Properties predicted by machine learning:

- AmNaO₈W₂ (I-4): ML-HSE06 predicted minimum direct band gap 3.50 eV
- LiNa₂Se₄V (I4₁/a): ML-r2SCAN+rVV10 predicted minimum direct band gap 1.30 eV
- Ag₂F₆NaPd (I4/mmm): ML-r2SCAN predicted minimum direct band gap 0.97 eV
- O₁₁Pr₂S₂Sc₄Sn₄ (Cmc2₁): ML-r2SCAN+rVV10 (remark: 4f levels left out) predicted minimum direct band gap 1.71 eV